Surrogate-model predictions

Task: estimate the ML-predicted r²SCAN+rVV10 result for YIr2(110) [Fd-3m] deposited on Li(110) [Im-3m].
Answer: work of separation 2.73 J/m²